Machine-learning estimates, not calculations

1. film of Pb (100) (Fm-3m) on CuAlS$_{2}$ (101) (I-42d): estimated r2SCAN+rVV10 (remark: this method failed a lab check: work of separation) work of separation (WoS) 0.56 J/m2
2. film of Gd$_{2}$BiO$_{2}$ (101) (I4/mmm) on Rh$_{2}$P (111) (Fm-3m): estimated r2SCAN+rVV10 work of separation (WoS) 1.61 J/m2
3. film of HfTe$_{2}$ (0001) (P-3m1) on TaAs$_{2}$ (10-1) (C2/m): estimated r2SCAN+rVV10 work of separation (WoS) 0.33 J/m2
4. C2/m TaSb2(10-1) on Pa-3 RuTe2(100): estimated r2SCAN+rVV10 (remark: this method failed a lab check: work of separation) work of separation (WoS) 1.02 J/m2
5. film of PaIr$_{3}$ (110) (Pm-3m) on Th (100) (Fm-3m): estimated r2SCAN+rVV10 work of separation (WoS) 4.92 J/m2
6. film of Pt (100) (Fm-3m) on SrTiN$_{2}$ (001) (P4/nmm): estimated r2SCAN+rVV10 (remark: this method failed a lab check: work of separation) work of separation (WoS) 2.16 J/m2
7. film of LaPt$_{2}$ (111) (Fd-3m) on Al$_{4}$C$_{3}$ (0001) (R-3m): estimated r2SCAN+rVV10 (remark: this method failed a lab check: work of separation) work of separation (WoS) 2.12 J/m2
8. film of MnPt (001) (P4/mmm) on SrHfO$_{3}$ (010) (Pnma): estimated r2SCAN+rVV10 (remark: this method failed a lab check: work of separation) work of separation (WoS) 1.7 J/m2
9. film of BaSe$_{3}$ (100) (P-42$_{1}$m) on Li$_{2}$O (111) (Fm-3m): estimated r2SCAN+rVV10 work of separation (WoS) 0.28 J/m2
10. film of Nb$_{3}$Te (111) (Pm-3n) on V$_{2}$O$_{5}$ (001) (P2$_{1}$/m): estimated r2SCAN+rVV10 (remark: this method failed a lab check: work of separation) work of separation (WoS) 3.85 J/m2
11. film of TiSe$_{2}$ (0001) (P-3m1) on YPt$_{2}$ (111) (Fd-3m): estimated r2SCAN+rVV10 work of separation (WoS) 1.85 J/m2
12. orthorhombic AlInN2(010) [wurtzite (10-10)]/hexagonal BaNiO3(10-10) junction: estimated r2SCAN+rVV10 work of separation (WoS) 1.48 J/m2
13. film of LiH (100) (Fm-3m) on CuBr (100) (F-43m): estimated r2SCAN+rVV10 work of separation (WoS) 0.55 J/m2
14. Mg (0001) deposited on TaN (11−20) (ε-TaN type): estimated r2SCAN+rVV10 (remark: this method has passed no lab check, and failed one on pairs that react) interfacial cleavage energy 2.03 J/m2
15. film of Ir$_{3}$Si (001) (I4/mcm) on ScPd$_{3}$ (110) (Pm-3m): estimated r2SCAN+rVV10 work of separation (WoS) 3.8 J/m2
16. film of WB (001) (I4$_{1}$/amd) on IrGe$_{4}$ (10-11) (P3$_{1}$21): estimated r2SCAN+rVV10 work of separation (WoS) 2.34 J/m2